An O vacancy in Li1 Mg2 O4 V1 (P4̄) was studied in ML-r2SCAN with HSE06 band edges (remark: further charges may be stable), where its transition level below conduction band (0/-1) equals 0.29 eV. Within ML-r2SCAN+rVV10, Ag(001) on HfC(110) (rock salt structure) (remark: this method failed a lab check) is found to have a work of adhesion (at most twice the metal's surface energy) of 2.47 J/m².